Estimated by a model fitted to DFT

beta-Si3N4 in P63/m, P on N's site next to interstitial Cr | surrogate HSE06 (remark: shallow levels aren't counted) | transition level below conduction band (+1/0): 2.39 eV
wurtzite GaN in P63mc, Mg on Ga's site next to a vacancy of N | estimated HSE06 (remark: shallow levels aren't counted) | transition level below conduction band (+2/0): 2.43 eV
ferroelectric orthorhombic HfO2, iron–nitrogen complex (Fe_{i}–N_{O}) | ML-predicted HSE06 (remark: shallow levels aren't counted) | transition level below conduction band (+7/+6): 5.54 eV